## Ba7TaV2O2 [P2/m]
ML-r2SCAN+rVV10 results
lateral contraction ratio ν: 0.30

## Ag2Zr(SeO3)2F2 [Cmce], Cl_O
ML-r2SCAN with HSE06 band edges results
remark: further charges may be stable
(0/+1) CTL below the CBM: 2.4 eV